Machine-learning estimates for possibly hypothetical materials (not calculations):

According to ML-r2SCAN+rVV10, HgGa2ZnSe3S2 (C2, monoclinic) (at 300 K) has a frequency ω at which the normalized cumulative κ_L reaches 90% of 80 1/cm.
At the ML-r²SCAN level, Ag2Sc2ZrS6 (P-31m) (at 300 K) shows a frequency ω at which the normalized cumulative κ_L reaches 90% of 292 1/cm.
At the ML-r²SCAN level, MgNH (P6/m) (at 300 K) shows a frequency ω at which the normalized cumulative κ_L reaches 90% of 201 1/cm.
According to ML-r2SCAN+rVV10, Pd3Lu6Rb2Se13 (P63mc, hexagonal) (at 300 K) has a frequency ω at which the normalized cumulative κ_L reaches 90% of 89 1/cm.
At the ML-r²SCAN level, Rh2HgSe4 (Fd-3m, cubic) (at 300 K) shows a frequency ω at which the normalized cumulative κ_L reaches 90% of 129 1/cm.
At the ML-r²SCAN level, OsSbS (P21/c, monoclinic) (at 300 K) shows a frequency ω at which the normalized cumulative κ_L reaches 90% of 127 1/cm.
According to ML-r²SCAN, SrAcO2Cl (Cmcm) (at 300 K) has a frequency ω at which the normalized cumulative κ_L reaches 90% of 281 1/cm.
At the ML-r²SCAN level, BeGeO3 (I41/a, tetragonal) (at 300 K) shows a frequency ω at which the normalized cumulative κ_L reaches 90% of 175 1/cm.
At the ML-r²SCAN level, WScN3 (Cmcm, orthorhombic) (at 300 K) shows a frequency ω at which the normalized cumulative κ_L reaches 90% of 250 1/cm.
At the ML-r2SCAN+rVV10 level, K6SnSe4 (P63mc) (at 300 K) shows a frequency ω at which the normalized cumulative κ_L reaches 90% of 71.9 1/cm.
According to ML-r²SCAN, K2Li2TiS4 (P42/mcm) (at 300 K) has a frequency ω at which the normalized cumulative κ_L reaches 90% of 203 1/cm.
According to ML-r²SCAN, LaCaKF6 (Cmcm, orthorhombic) (at 300 K) has a frequency ω at which the normalized cumulative κ_L reaches 90% of 202 1/cm.
At the ML-r2SCAN+U level, Ni3Li2SbO8 (R-3, rhombohedral) (at 300 K) shows a frequency ω at which the normalized cumulative κ_L reaches 90% of 166 1/cm.
At the ML-r2SCAN+rVV10 level, PdZr2S6 (P-1) (at 300 K) shows a frequency ω at which the normalized cumulative κ_L reaches 90% of 142 1/cm.
According to ML-r²SCAN, AgCuPO4 (I-4) (at 300 K) has a frequency ω at which the normalized cumulative κ_L reaches 90% of 172 1/cm.
According to ML-r2SCAN+U, BiHgYO4 (P21/c, monoclinic) (at 300 K) has a frequency ω at which the normalized cumulative κ_L reaches 90% of 174 1/cm.
According to ML-r²SCAN, PtEr2BaO5 (Pnma, orthorhombic) (at 300 K) has a frequency ω at which the normalized cumulative κ_L reaches 90% of 255 1/cm.
According to ML-r2SCAN+U, MnAs2O6 (C2/c, monoclinic) (at 300 K) has a frequency ω at which the normalized cumulative κ_L reaches 90% of 289 1/cm.
According to ML-r2SCAN+rVV10, PbLi2GeS3 (R3m, rhombohedral) (at 300 K) has a frequency ω at which the normalized cumulative κ_L reaches 90% of 163 1/cm.
At the ML-r2SCAN+rVV10 level, Ga2GeTe4 (C2/m, monoclinic) (at 300 K) shows a frequency ω at which the normalized cumulative κ_L reaches 90% of 92 1/cm.
According to ML-r2SCAN+rVV10, SrBe3S4 (P63/mmc) (at 300 K) has a frequency ω at which the normalized cumulative κ_L reaches 90% of 276 1/cm.
According to ML-r²SCAN, BeLi2GeS4 (Pmn21, orthorhombic) (at 300 K) has a frequency ω at which the normalized cumulative κ_L reaches 90% of 144 1/cm.
According to ML-r2SCAN+U, Sr2ZnCoO4 (P21/c) (at 300 K) has a frequency ω at which the normalized cumulative κ_L reaches 90% of 158 1/cm.
According to ML-r²SCAN, ordered Al0.875In0.125TlZn2S4 (P21/c, monoclinic) (at 300 K) has a frequency ω at which the normalized cumulative κ_L reaches 90% of 181 1/cm.
At the ML-r2SCAN+U level, Fe5Ni2RhW3O20 (Iba2) (at 300 K) shows a frequency ω at which the normalized cumulative κ_L reaches 90% of 154 1/cm.
According to ML-r²SCAN, Al2Ca5As6 (Pbam, orthorhombic) (at 300 K) has a frequency ω at which the normalized cumulative κ_L reaches 90% of 143 1/cm.
According to ML-r2SCAN+U, W4Ni6Cr15Y5O35 (Pmmm, orthorhombic) (at 300 K) has a frequency ω at which the normalized cumulative κ_L reaches 90% of 183 1/cm.
At the ML-r²SCAN level, AgSrAs (Pnma, orthorhombic) (at 300 K) shows a frequency ω at which the normalized cumulative κ_L reaches 90% of 114 1/cm.
According to ML-r2SCAN+U, In2NiTeO6 (C2/c, monoclinic) (at 300 K) has a frequency ω at which the normalized cumulative κ_L reaches 90% of 128 1/cm.
According to ML-r²SCAN, Au4CdK2S4 (Ibam, orthorhombic) (at 300 K) has a frequency ω at which the normalized cumulative κ_L reaches 90% of 72.3 1/cm.
At the ML-r²SCAN level, CuAgAsO4 (I-4, tetragonal) (at 300 K) shows a frequency ω at which the normalized cumulative κ_L reaches 90% of 164 1/cm.
At the ML-r²SCAN level, SmCuS2 (P21/c) (at 300 K) shows a frequency ω at which the normalized cumulative κ_L reaches 90% of 103 1/cm.